Surrogate-model predictions

formula	method	remark	interfacial work of separation [J/m^2]
P42/mnm Bi2MgO6(110) on Fm-3m TmN(100)	ML-r2SCAN+rVV10	-	2.94
cubic Mo3Ge(100)/tetragonal Cu2ZnSnSe4(100) junction	ML-r2SCAN+rVV10	this method failed a lab check: work of separation	2.6
α-BiTaO4(010)/hexagonal perovskite Ba5Ta4O15(0001) junction	ML-r2SCAN+rVV10	-	1.07
rhombohedral PtTe(0001)/monoclinic MgWO4(010) junction	ML-r2SCAN+rVV10	this method failed a lab check: work of separation	0.32
orthorhombic Pt2Ge3(100)/hexagonal Ti2AlC(0001) junction	ML-r2SCAN+rVV10	-	4.19
cubic Fe(110)/monoclinic Ir4Si5(001) junction	ML-r2SCAN+rVV10	-	3.87
orthorhombic Pd3Te2(010)/orthorhombic ZrPtGe(100) junction	ML-r2SCAN+rVV10	-	3.45
cubic V3Sb(100)/rock-salt NaI(100) junction	ML-r2SCAN+rVV10	this method failed a lab check: work of separation	0.47